Approximate values: calculated results with some random noise added.

In this work, the binding energy of the complex (neutral pair from neutral constituents, positive if bound) for S on As's site next to Si on As's site in zinc-blende GaAs (F-43m) at the approximate HSE06 level is about 1.58 eV.
Note on the selenium-bismuth pair (Se_Si–Bi_Si) in Si: binding energy of the complex (neutral pair from neutral constituents, positive if bound) with approximate HSE06 is 0.75 eV.
Going by approximate HSE06, the binding energy of the complex (neutral pair from neutral constituents, positive if bound) for the vacancy-nitrogen pair (Va_O–N_O) in cuprite (Cu2O) should be -0.70 eV.
The entry for C on O's site next to F on O's site in monoclinic HfO2 (P21/c) records the approximate HSE06 binding energy of the complex (neutral pair from neutral constituents, positive if bound) as 3.0 eV.
We report the approximate HSE06 binding energy of the complex (neutral pair from neutral constituents, positive if bound) for the tellurium-bismuth pair (Te_Si–Bi_Si) in Si as about 0.87 eV.
